Calculated results with some random noise added

[approximate HSE06] monoclinic HfO2, La at the Hf position next to Sn at the Hf position (LaHf–SnHf) (remark: the host may rearrange around La_Hf(+2)): binding energy Eb (energy cost of separating the pair) for Fermi level at the host's own trapped hole's level = 0.47 eV
[approximate HSE06] 4H-SiC (P6_3mc), P at the Si position next to a C self-interstitial (P_Si–C_i): binding energy Eb (energy cost of separating the pair) for (P_Si-C_i)^{•} from P_Si^{•} + C_i^{×} = 1.05 eV
[approximate HSE06] theta-Al2O3 (C2/m), Hf at the Al position next to Hf at the Al position (HfAl–HfAl): binding energy Eb (energy cost of separating the pair) for (Hf_Al-Hf_Al)^{•} from Hf_Al^{×} + Hf_Al^{•} = 0.72 eV
[approximate HSE06] wurtzite GaN, Al at the Ga position next to C at the Ga position (AlGa–CGa): binding energy Eb (energy cost of separating the pair) for (Al_Ga-C_Ga)^{••} from Al_Ga^{×} + C_Ga^{••} = -0.03 eV
[approximate HSE06] alpha-quartz SiO2, B at the Si position next to Ge at the Si position (BSi–GeSi): (1+/0) level relative to the valence band maximum = -0.04 eV
[approximate HSE06] monoclinic Ga2O3, Zn at the Ga position next to Zn at the Ga position (ZnGa–ZnGa): binding energy Eb (energy cost of separating the pair) for (Zn_Ga-Zn_Ga)′′ from Zn_Ga′ + Zn_Ga′ = -0.31 eV
[approximate HSE06] baddeleyite (ZrO2), Y at the Zr position next to an O monovacancy (YZr–VO): binding energy Eb (energy cost of separating the pair) for Fermi energy at the conduction band edge = -0.55 eV